These calculated values have been blurred a little, so none is exact

[approximate HSE06] fluorite CaF2, Y_Ca-F_i pair: reaction energy gain for Y_Ca(+1) + F_i(0) → Y_Ca–F_i(+1) = 0.29 eV
[approximate HSE06] wurtzite GaN, nearest-neighbor pair of Li at a Ga site and Li substituting for Ga (remark: the host may rearrange around Li_Ga–Li_Ga(-1)): fixed-charge binding energy (q = -1) = 1.24 eV
[approximate HSE06] zincite (ZnO), Li-on-Zn substitution next to Mg occupying one Zn site (remark: a level of Li_Zn(0) may be missing; Li_Zn probably holds its hole too weakly here): binding energy in the neutral charge state = 0.13 eV
[approximate HSE06] c-Si, B on Si's site next to a vacancy of Si: binding energy, neutral complex from neutral partners = 1.09 eV
[approximate HSE06] α-Al2O3, substitutional C on the Al site and Ge occupying one Al site side by side: neutral complex dissociation energy = 2.43 eV
[approximate HSE06] polar orthorhombic HfO2, C_O substitution paired with a hydrogen atom at an interstitial site: binding energy, neutral complex from neutral partners = 3.34 eV
[approximate HSE06] 4H-SiC in P63mc, C_i interstitial next to a F_i interstitial (remark: the host may rearrange around C_i–F_i(0)): energy lowering upon pairing, C_i(+1) + F_i(-1) → C_i–F_i(0) = 1.28 eV
[approximate HSE06] zinc-blende GaAs, In replacing a Ga atom paired with a vacancy on the Ga site (remark: In_Ga–v_Ga can rearrange into a lower defect; v_Ga can rearrange into a lower defect): reaction energy gain for In_Ga(0) + v_Ga(-1) → In_Ga–v_Ga(-1) = 0.16 eV
[approximate HSE06] β-Ga2O3 in C2/m, complex of a lithium atom occupying a gallium site and an extra, interstitial hydrogen atom (remark: the host may rearrange around Li_Ga–H_i(+2)): binding energy (positive if they attract) (Li_Ga(+1) + H_i(+1) → Li_Ga–H_i(+2)) = 0.46 eV
[approximate HSE06] diamond, As at a C site next to a S_C substitution: pair binding energy at total charge +2 = -1.91 eV
[approximate HSE06] rutile GeO2, complex of Al replacing a Ge atom and a N atom occupying an O site: binding energy of the -2 complex = -0.93 eV
[approximate HSE06] zinc-blende CdTe in F-43m, As at a site normally held by Te paired with interstitial H at nearest-neighbour distance: complex binding energy, As_Te(-1) + H_i(+1) → As_Te–H_i(0) = 1.14 eV